Machine-learning estimates, not calculations

Calculations on the cubic cadmium telluride (110)/tetragonal SmSF(001) interface with surrogate r2SCAN+rVV10 yield a work of separation of 0.24 J/m².

With surrogate r2SCAN+rVV10, we obtain for the cubic Li2AgSb(110)/orthorhombic strontium stannate (001) interface a work of separation of 1.18 J/m².

With surrogate r2SCAN+rVV10, we obtain for the face-centered cubic platinum(100)/defect chalcopyrite zinc indium telluride (100) interface (remark: this method failed a lab check: work of separation) a work of separation of 2.32 J/m².

Calculations on the scheelite-type calcium tungstate (101)/monoclinic strontium pyroborate (100) interface with surrogate r2SCAN+rVV10 yield a work of separation of 1.39 J/m².

With surrogate r2SCAN+rVV10, we obtain for R-3c Ti2O3(0001) on P63/mmc MgMoN2(0001) (remark: this method failed a lab check: work of separation) a work of separation of 1.41 J/m².

Calculations on the body-centered cubic lithium(100)/orthorhombic potassium peroxide (110) interface with surrogate r2SCAN+rVV10 (remark: this method failed a lab check: work of separation) yield a work of separation of 0.72 J/m².

Calculations on the monoclinic vanadium pentoxide (001)/cubic zirconia(111) interface with surrogate r2SCAN+rVV10 yield a work of separation of 0.51 J/m².

With surrogate r2SCAN+rVV10, we obtain for I4/mcm Mo5Si3(110) on P-4m2 Si3Ge(112) [diamond structure (110)] (remark: this method failed a lab check: work of separation) a work of separation of 3.16 J/m².

Calculations on I4/mmm MoSi2(101) on P6222 NbGe2(0001) with surrogate r2SCAN+rVV10 yield a work of separation of 3.09 J/m².

With surrogate r2SCAN+rVV10, we obtain for Fm-3m Mg2Si(110) on Pmn21 Ag3PS4(100) a work of separation of 1.22 J/m².

Calculations on the titanium disilicide (010) [Cmcm]/orthorhombic calcium chloride (010) interface with surrogate r2SCAN+rVV10 (remark: this method failed a lab check: work of separation) yield a work of separation of 0.6 J/m².

With surrogate r2SCAN+rVV10, we obtain for Ibam Ba2ZnSb2(010) on R-3m BaTiF6(10-10) a work of separation of 0.43 J/m².

With surrogate r2SCAN+rVV10, we obtain for the rhombohedral PdCoO2(0001)/orthorhombic Cu2SnTe3(121) interface a work of separation of 2.78 J/m².

With surrogate r2SCAN+rVV10, we obtain for the tetragonal ditantalum silicide (211)/B1 neodymium monotelluride (100) interface a work of separation of 1.85 J/m².

With surrogate r2SCAN+rVV10, we obtain for the cubic ZrMo2(110)/cubic Laves phase YRh2(100) interface a work of separation of 4.2 J/m².

With surrogate r2SCAN+rVV10, we obtain for the B1 neodymium monosulfide (100)/orthorhombic Nb3B4(001) interface a work of separation of 2.07 J/m².

Calculations on the A15 Nb3Te(110)/orthorhombic platinum digermanide (110) interface with surrogate r2SCAN+rVV10 yield a work of separation of 4.18 J/m².

With surrogate r2SCAN+rVV10, we obtain for barium(110) deposited on sodium tantalate (010) (remark: this method failed a lab check: a work of adhesion's change between two substrates) a work of separation of 0.99 J/m².

With surrogate r2SCAN+rVV10, we obtain for the trigonal Ti6O(0001)/zinc-blende boron nitride (100) interface (remark: this method failed a lab check: work of separation) a work of separation of 5.38 J/m².

With surrogate r2SCAN+rVV10, we obtain for P63/mmc Ta2GaC(0001) on P63mc PbI2(0001) (remark: this method failed a lab check: work of separation) a work of separation of 0.7 J/m².

With surrogate r2SCAN+rVV10, we obtain for Fm-3m NiSi2(111) on I41md TaP(103) a work of separation of 1.86 J/m².

With surrogate r2SCAN+rVV10, we obtain for Fm-3m Al(100) on Fm-3m Pd(110) a work of separation of 4.6 J/m².

With surrogate r2SCAN+rVV10, we obtain for the monoclinic molybdenum dioxide (100)/hexagonal ruthenium(0001) interface a work of separation of 2.57 J/m².

Calculations on the tetragonal CuAu(001)/zircon-type zirconium silicate (100) interface with surrogate r2SCAN+rVV10 (remark: this method failed a lab check: work of separation) yield a work of separation of 1.12 J/m².